Estimated by a model fitted to DFT

Formula	Method	Remark	Work of separation [J/m²]
Ta₃B₂ (100)/LuMg (110) interface	surrogate r2SCAN+rVV10	-	3.5
iridium (100)/zinc thioaluminate (100) interface	surrogate r2SCAN+rVV10	this method failed a lab check: work of separation	2.59
I4/mmm WSi2(001) on R-3 BaSnF6(10-10)	surrogate r2SCAN+rVV10	this method failed a lab check: work of separation	0.58
barium aluminate (0001)/SiC₂N₄ (111) interface	surrogate r2SCAN+rVV10	-	1.48